A fitted model's guesses for real and hypothetical materials (not calculations):

According to ML-r²SCAN, Y2Ni12Ge7 (P-6, #174) has a bulk resistivity at room temperature of 64 uOhm cm.

At the ML-PBEsol + spin-orbit coupling level, Ba6PtSb2 (P-62m, #189) shows a bulk resistivity at room temperature of 181 uOhm cm.